Machine-learning estimates, not calculations

Formula; Symmetry; System; Method; Remark; Result
α-Al2O3; -; Y_Al-N_i complex; estimated HSE06; -; binding energy (positive if they attract) (Y_Al(0) + N_i(0) → Y_Al–N_i(0)) 0.31 eV
monoclinic HfO2; -; nearest-neighbor pair of P on the O site and Ca substituting for Hf; surrogate HSE06; shallow levels aren't counted; transition level above valence band (+1/-1) 2.96 eV
α-quartz SiO2; -; Fe_Si substitutional defect in the first coordination shell of interstitial H; estimated HSE06; -; charge-neutral pair binding energy 5.09 eV
CuAu-I ordered InGaAs2; P-4m2; barium replacing a gallium atom next to a silicon atom occupying an indium site, an ordered alloy; ML-HSE06; -; binding energy evaluated at mid-gap 0.63 eV
Hf0.5Zr0.5O2 in hafnia's polar orthorhombic form, with Hf and Zr in alternate (001) planes; -; B on Zr's site next to Na on Hf's site; estimated HSE06; shallow levels aren't counted; (-1/-2) level measured from the valence band maximum 1.41 eV
fcc Ag; -; Lu on the Ag site paired with a Ag vacancy; ML-predicted r2SCAN; -; energy barrier for diffusion (excluding formation) 0.81 eV
β-Ga2O3; -; tin at a gallium site beside molybdenum on the gallium site; estimated HSE06; shallow levels aren't counted; transition level above valence band (+3/+2) 1.71 eV
crystalline InGaZnO4, with Ga and Zn ordered in rows; -; F on O's site next to Ti on Zn's site; ML-predicted HSE06; -; binding energy of the neutral pair -0.77 eV
wurtzite AlN; -; Mn on the Al sublattice in the first coordination shell of a single Ti atom replacing Al; ML-predicted HSE06; -; neutral binding energy 2.04 eV
molybdenite (MoS2); P63/mmc; C on the Mo site paired with a N_i interstitial; estimated HSE06; shallow levels aren't counted; energy of the 0/-1 transition below the conduction band bottom 0.98 eV
hafnon, HfSiO4; -; Fe on Si's site next to In on Hf's site; ML-HSE06; shallow levels aren't counted; transition level above valence band (-1/-2) 2.21 eV
Y2O3; Ia-3; Na interstitial with charge +1, bixbyite; ML-r2SCAN; -; activation energy for migration 1.42 eV